The numbers that follow are not calculations or measurements: all are machine-learned estimates of what the specified method would give. Some random noise has been added.

Based on ML-HSE06, the total association energy (energy released when the vacancy and all dopants come together, all species neutral) for a vacancy decorated with one Te and two Mg on adjacent substitutional sites in Si is estimated at 6.7 eV.
Turning to interstitial Nb as a nearest neighbour of Bi substituting for Ge in SiGe, ordered as zinc blende (the real alloy is random) (remark: all defects neutral), the ML-HSE06 pairwise binding energy amounts to about 0.6 eV.
With exchange and correlation described by ML-HSE06, the pair stabilization energy (energy saved by combining two neutral defects into a neutral complex) for the Mn_i defect immediately neighbouring the In-on-Si substitution in SiGe, ordered as zinc blende (the real alloy is random) is 1.33 eV.
With the ML-HSE06 functional, the binding energy (cost of moving the two defects far apart, all species neutral) for a pair of adjacent defects in SiGe, ordered as zinc blende (the real alloy is random) comprising Sc at a site normally held by Ge and In occupying one Ge site works out to 0.8 eV.
ML-HSE06 predicts the association energy (energy released on pairing, with all species neutral) for F occupying one Ge site in the first coordination shell of one Co atom in place of a host Ge atom in SiGe, ordered as zinc blende (the real alloy is random) to be 1.2 eV.
In the ML-HSE06 description of the vacancy-centred GaV cluster in germanium with one F atom in an interstitial position attached, the interstitial detachment energy (cost of moving the added interstitial far from the cluster, all species neutral) is 1.8 eV.
System: a complex of one Cd atom in place of a host Si atom and C at a site normally held by Si at nearest-neighbour separation in SiGe (remark: all defects neutral); functional: ML-HSE06; pair binding energy: about 0.3 eV.
With the ML-HSE06 functional, the binding energy for the nearest-neighbour configuration of B on the Si sublattice and a single Zr interstitial in SiGe, ordered as zinc blende (the real alloy is random) (remark: all defects neutral) works out to 1.2 eV.
ML-HSE06 predicts the complex binding energy (sum of the two neutral formation energies minus that of the neutral pair) for the 1NN complex of Cu on a host lattice site with an extra Co atom between lattice sites in Ge to be 1.6 eV.
The ML-HSE06 data give the neutral-pair binding energy for substitutional Al on the Ge site adjacent to an extra W atom between lattice sites in germanium as 1.3 eV.
ML-HSE06 defect-defect binding energy for W at an interstitial site paired with a single Zn atom replacing Ge at nearest-neighbour distance in SiGe (remark: all defects neutral): 1.9 eV.
For a system consisting of the 1NN complex of F on the Si sublattice with Co substituting for Si in SiGe, ordered as zinc blende (the real alloy is random), the ML-HSE06 neutral complex binding energy is 1.40 eV.
For Zr at a site normally held by Ge immediately neighbouring one Mn atom in place of a host Si atom in SiGe (remark: all defects neutral), ML-HSE06 gives the binding energy as 1.54 eV.
